LiInC(10-10) slab (No. 186)
functional: ML-DFT-r2SCAN
VBM depth below vacuum: 3.1 eV

AlAs–In$_{0.0625}$Al$_{0.5}$Ga$_{0.4375}$Sb heterointerface, pseudomorphic on GaSb(001)
functional: ML-HSE06+SOC
remark: this method failed a lab check
conduction band discontinuity ΔE$_c$ (positive if higher in In$_{0.0625}$Al$_{0.5}$Ga$_{0.4375}$Sb): 0.6 eV

GaSi7Ni2Pd2 (Pmma)
functional: ML-DFT-PBEsol
room-temperature resistivity: 20 micro-ohm cm

Mg$_2$SiO$_4$ (100) with a Pb (111) overlayer
functional: ML-r²SCAN+rVV10 with HSE06 band edges
Schottky barrier height for electrons: 3.4 eV

Cd$_{0.4375}$Zn$_{0.5625}$Se–In$_{0.25}$Al$_{0.6875}$Ga$_{0.0625}$As heterointerface, pseudomorphic on Zn$_{0.625}$Cd$_{0.375}$Se(001)
functional: ML-HSE06+SOC
remark: this method failed a lab check
valence band discontinuity ΔE$_v$ (positive if higher in Zn$_{0.5625}$Cd$_{0.4375}$Se): -0.6 eV

ordered In$_{0.5}$Ga$_{0.5}$P (No. 160), tin replacing indium
functional: ML-r²SCAN with HSE06 band edges
remark: further charges may be stable
(+1/0) level relative to the valence band maximum: 1.5 eV

Mn (I-43m), dilute Zn solute
functional: ML-DFT-r2SCAN
impurity solution energy relative to its pure element: -0.3 eV

CaMg$_7$O$_{12}$ (No. 204), neutral vacant oxygen site, O-rich
functional: ML-r²SCAN+U
formation energy: 0.9 eV

LaCoPdGe$_2$ (No. 129)
functional: ML-DFT-r2SCAN
formation enthalpy: -0.7 eV/atom

Li$_2$SmEu$_2$InSi$_2$ (No. 187)
functional: ML-DFT-r2SCAN
room-temperature resistivity: 82 micro-ohm cm

Cu$_6$WSiS$_8$ (No. 186)
functional: ML-DFT-HSE06
optical dielectric constant: 6.0

CrPt6Al (P4/mmm), (102) surface
functional: ML-DFT-r2SCAN
WF: 5.0 eV

amorphous aluminum phosphorus yttrium oxynitride (P/(Al+P+Y) = 0.29, Y/(Al+P+Y) = 0.26, N/(N+O) = 0.09)
functional: ML-r²SCAN+rVV10
remark: a learned potential made the glass
formation energy per atom (E$_{form}$): -3.0 eV/atom

amorphous Se$_{0.48}$Si$_{0.37}$Ba$_{0.15}$
functional: ML-r²SCAN with HSE06's shift
remark: a learned potential made the glass; this method failed a lab check
predicted optical gap E$_{opt}$ from Tauc extrapolation: 2.4 eV

Ge$_{0.25}$Si$_{0.75}$–Ge$_{0.1875}$Si$_{0.8125}$ heterointerface, pseudomorphic on Si(001)
functional: ML-HSE06+SOC
remark: this method failed a lab check
valence band discontinuity ΔE$_v$ (positive if higher in Si$_{0.75}$Ge$_{0.25}$): 0.1 eV

LiF (001) with an AgMg (110) overlayer
functional: ML-r²SCAN+rVV10
remark: this method failed a lab check
interfacial cleavage energy: 0.3 J m⁻²

WB$_2$ (10-12) contact to Cu$_2$HgSiSe$_4$ (010)
functional: ML-r²SCAN+rVV10 with HSE06 band edges
remark: this method failed a lab check
Schottky barrier height for electrons: 0.2 eV

MnCdO$_3$ (No. 15), at 300 K
functional: ML-r²SCAN+U
phonon thermal conductivity of the isotopically pure crystal: 6 W/(m K)

RbPaO$_3$ (No. 221)
functional: ML-r²SCAN, without spin-orbit coupling, over all directions
CBM effective mass: 12 m_0

ZrGeO$_4$ (001) on Ca$_2$Si (001), coincidence cell 2
functional: ML-r²SCAN+rVV10
remark: this method failed a lab check
work of separation (WoS): 1.3 J m⁻²

SnGe$_2$O$_5$ (No. 147)
functional: ML-r²SCAN+rVV10
formation enthalpy: -1.7 eV/atom

RbF (100)/CdZnTe$_2$ (100) [zincblende (110)] heterojunction
functional: ML-r²SCAN+rVV10 with HSE06 band edges
valence band discontinuity ΔE$_v$ (positive if higher in RbF): -3.5 eV

Sr$_8$Ti$_7$FeF$_{39}$ (No. 14), at 300 K
functional: ML-DFT-r2SCAN
phonon thermal conductivity of the isotopically pure crystal: 1.3 W/(m K)

Cd (0001) contact to Bi$_2$Te$_2$S (0001)
functional: ML-r²SCAN+rVV10 with HSE06 band edges
remark: this method failed a lab check
Schottky barrier height for electrons: -0.9 eV